Values estimated by a neural network (not calculations).

With ML-r2SCAN, we obtain for Sb6C3S2 in C2/m a bulk modulus of 32.8 GPa.

With ML-HSE06 with spin–orbit coupling, we obtain for a GaSb/InAlAs (37.5% In) heterostructure, (001) orientation, at the in-plane lattice constant of InAs0.375P0.625 (remark: this method failed a lab check) a hole barrier from the first layer into the second of 1.00 eV.

Calculations on 2L-NbCl3 with ML-r2SCAN+rVV10 (remark: this method failed a lab check) yield a work of separation of 0.208 J/m².

With ML-r2SCAN, we obtain for Fe3Te in Pm-3m a resistivity at 300 K of 30.6 μΩ cm.

Calculations on the NiSi2(111)/ML HfS2 junction with ML-r2SCAN+rVV10 with HSE06 band edges (remark: this method failed a lab check) yield an electron barrier of 0.35 eV.

Calculations on I vacancy in Ca(OH)I in Pnma with ML-r2SCAN+rVV10 with HSE06 band edges (remark: further charges may be stable) yield a transition level above valence band (0/-1) of 4.66 eV.

With ML-HSE06 with spin–orbit coupling, we obtain for GaAs/Zn0.6875Mg0.3125S on GaAs(001) (remark: this method failed a lab check) an electron barrier from the first layer into the second of 0.25 eV.

With ML-r2SCAN, we obtain for the (010) surface of LiCuIn2Te4 in Pc an ionization potential of 5.15 eV.

Calculations on TiCu2K2Te4 in P4_2/mcm with ML-PBEsol yield a bulk modulus of 26.0 GPa.

With ML-r2SCAN+rVV10, we obtain for C2H3Cl3GaN in Pnma a hole mass of 7.4 m_e.

Calculations on LaIr2 on BeTe(001) with ML-r2SCAN yield an interface energy of 0.08 J/m².

Calculations on SiMn2O6 in C2/c with ML-r2SCAN yield an electronic permittivity of 6.23.